| Compound | Method | Remark | Density [g/cm^3] |
|---|---|---|---|
| amorphous Si94Ba6 oxide | ML-r2SCAN+rVV10 | a learned potential made the glass | 2.46 |